Estimated by a model fitted to DFT

Formula; Method; Remark; Work of separation [J/m²]
AuSn₄(110) [Ccce]/ZrSe₂(0001) [P3̄m1]; ML-r2SCAN+rVV10; this method failed a lab check: work of separation; 0.39
YbHg(110) [Pm3̄m]/InS(010) [Pnnm]; ML-r2SCAN+rVV10; this method failed a lab check: work of separation; 1.86